These calculated values have been blurred a little, so none is exact.

In the case of Mo0.75W0.25S2 on WTe2, the electron barrier from WTe$_2$ into Mo$_{0.75}$W$_{0.25}$S$_2$ from approximate r2SCAN+rVV10 with HSE06 band edges is -0.95 eV.
Approximate HSE06 | a defect pair of germanium incorporated on the silicon sublattice and interstitial hydrogen in alpha-quartz O$_2$Si | metastable charge-state transition level (0/-1) under the CBM | 2.87 eV
With exchange and correlation described by approximate HSE06, the pairing energy (Fermi energy at mid-gap, isolated defects minus complex) for a defect pair of a substitutional gold atom and a substitutional boron atom in diamond cubic Si is about -0.55 eV.
If approximate r²SCAN is used for interstitial Cu at the Si$_{0.75}$Ge$_{0.25}$/Si(001) interface (at a coverage of 1.69 × 10¹⁴ atoms cm⁻²) (remark: the alloy is an ordered stand-in), the resulting energy of segregation to the interface from within Si$_{0.75}$Ge$_{0.25}$ is -0.1 eV.
Turning to Sn on Ga's site next to Zn on Ga's site in wurtzite GaN (P63mc), the approximate HSE06 pairing energy (Fermi energy at mid-gap, isolated defects minus complex) amounts to 0.83 eV.
The partition energy E$_{part}$ (in In$_{0.25}$Ga$_{0.75}$As − in GaAs) obtained with approximate HSE06 for substitutional Sc on the Ga or In site at the In$_{0.25}$Ga$_{0.75}$As/GaAs(001) heterointerface (at a coverage of 1.56 × 10¹⁴ atoms cm⁻²) is -0.35 eV.
The approximate r²SCAN energy of segregation to the interface from within GaN for substitutional Sn on the Ga or In site at the In$_{0.25}$Ga$_{0.75}$N/GaN(0001) heterointerface (at a coverage of 2.85 × 10¹⁴ atoms cm⁻²) is about -0.2 eV.
Within approximate r²SCAN, the energy of the impurity replacing Ga in the third atomic layer of GaAs with respect to the main interface site for substitutional Ge on the Al or Ga site at the Al$_{0.25}$Ga$_{0.75}$As/GaAs(001) heterointerface (at a coverage of 1.56 × 10¹⁴ atoms cm⁻²) comes to 0.03 eV.
Turning to Li as an interstitial at the interface of Si0.5Ge0.5 on Si(110) (0.6×10¹⁴ per cm²) (remark: the alloy is an ordered stand-in), the approximate r²SCAN energy of segregation from the silicon interior to the interface amounts to -0.12 eV.
For reference, the approximate HSE06 + spin-orbit coupling electron barrier from ZnTe into GaSb for the ZnTe/GaSb heterojunction (substrate: GaSb(110)) (remark: this method failed a lab check: barrier for electrons) is -0.28 eV.
Question: For BN on TiNBr (remark: this method failed a lab check: barrier for holes), what is the hole barrier from TiNBr into BN in approximate r2SCAN+rVV10 with HSE06 band edges? Answer: 0.1 eV.
Result for a defect pair of a tungsten vacancy and a tungsten vacancy in tungstenite (S$_2$W) (No. 194), approximate HSE06 level, pairing energy (neutral defects, isolated defects minus complex): 2.39 eV.
Turning to the SrTiO$_3$/PbSnO$_3$ heterojunction (substrate: KTaO$_3$(001)) (remark: this method failed a lab check: barrier for electrons), the approximate dielectric-dependent hybrid + spin-orbit coupling electron barrier from SrTiO$_3$ into PbSnO$_3$ amounts to -0.1 eV.
With exchange and correlation described by approximate r2SCAN+rVV10 with HSE06 band edges, the electron barrier from WSeTe into PtS$_2$ for a bilayer with PtS$_2$ on top of WSeTe is -1.42 eV.
The approximate HSE06 number for the pairing energy (neutral defects, isolated defects minus complex) of a defect pair of carbon incorporated on the nitrogen sublattice and silicon incorporated on the gallium sublattice in alpha-GaN is 3.45 eV.
